{"formula": "monoclinic In₃KCl₆", "sg": "P2₁/c", "xc": "ML-r2SCAN+rVV10", "electron effective mass [m0]": 1.83}
{"formula": "orthorhombic Al₆NbHf₂O₁₅", "sg": "Cmcm", "xc": "ML-DFT-r2SCAN", "electron effective mass [m0]": 7.2}
{"formula": "orthorhombic BiBa₃O₃Br₃", "sg": "Pnma", "xc": "ML-r2SCAN+rVV10", "electron effective mass [m0]": 3.8}
{"formula": "monoclinic Bi₂Ni₃NbHfPu₂O₁₈", "sg": "P2₁/m", "xc": "ML-r2SCAN+U", "electron effective mass [m0]": 13.7}
{"formula": "monoclinic Au₂MgF₈", "sg": "P2₁/c", "xc": "ML-DFT-r2SCAN", "electron effective mass [m0]": 2.8}
{"formula": "tetragonal HgSrBr₄", "sg": "I4₁/a", "xc": "ML-DFT-r2SCAN", "electron effective mass [m0]": 0.39}
{"formula": "monoclinic InScCaO₄", "sg": "P2₁/c", "xc": "ML-DFT-r2SCAN", "electron effective mass [m0]": 0.47}
{"formula": "monoclinic Sr₄MgO₅", "sg": "C2/m", "xc": "ML-DFT-r2SCAN", "electron effective mass [m0]": 0.57}